Output of a DFT surrogate for known or invented materials (not first-principles results):

Compound	Symmetry	Method	Intensity reflection coefficient at 650 nm [%]
Ca2Cu2PtAu	No. 183	ML-DFT-r2SCAN	53.9
Y3P2Sb	No. 194	ML-r²SCAN+rVV10	36.4
SrSnGe	No. 194	ML-DFT-r2SCAN	47.7
La2Cu2Mg	No. 65	ML-DFT-r2SCAN	62.7
Y2Ir4CuSi3	P-4m2	ML-DFT-r2SCAN	54.4
AlS	No. 225	ML-DFT-r2SCAN	62.4
Sr4Ca8Sc3Al6Si3	No. 123	ML-DFT-r2SCAN	50.0
Hf2ZnGa	Amm2	ML-DFT-r2SCAN	47.9
Na4Ca12AlPt2W4	No. 225	ML-DFT-r2SCAN	57.4
BiCr2TiO8	No. 164	ML-r²SCAN+U	16.6
Y4SnIn	No. 123	ML-DFT-r2SCAN	49.7
Sr2NiPtCu4	No. 38	ML-DFT-r2SCAN	54.3
YAg5Zn2	No. 71	ML-DFT-r2SCAN	79.1
Ca2RhAg	No. 11	ML-DFT-r2SCAN	56.0
U7Cu16BSb16	No. 164	ML-DFT-r2SCAN	52.9
Hf2VB2	No. 127	ML-DFT-r2SCAN	48.6